{"formula": "Nb2MgO6", "sg": "C2/m", "xc": "ML-r²SCAN", "vib. free energy (100 K) [meV/atom]": 71.5}
{"formula": "GaTi6Sr3O5", "sg": "C2/m", "xc": "ML-r²SCAN", "calculated density [g/cm^3]": 4.81}
{"formula": "Ga9Mn2Y3", "sg": "Immm", "xc": "ML-r²SCAN", "energy width of the spin-wave spectrum [meV]": 152}
{"formula": "SrInSi", "sg": "P-6m2", "xc": "ML-r²SCAN", "elastic stiffness C12 [GPa]": 41}
{"formula": "Co2FeSiO5", "sg": "P1", "xc": "ML-r²SCAN+U", "CB1–CB2 separation within the CBM spin channel [eV]": 0.09}
{"formula": "HfMnSn4", "sg": "P4/mmm", "xc": "ML-r²SCAN", "μ0M [T]": 0.010}
{"formula": "CrAsO4", "sg": "C2/m", "case": "T = 300 K", "xc": "ML-r²SCAN+rVV10", "phonon thermal conductivity [W m⁻¹ K⁻¹]": 24.4}
{"formula": "HoAgTe2", "sg": "P-421m", "xc": "ML-r²SCAN+rVV10 and r²SCAN", "maximum harvesting FOM (e31,f)²/(ε_0ε_r) [GPa]": 1.33}